Learned estimates of DFT results for materials that may not exist (not first-principles results)

Task: estimate the ML-HSE06 result for a (01-11)-oriented surface of trigonal W(PO4)2 (space group P-3m1, #164) (from the bulk band edges).
Answer: ionization potential 10.11 eV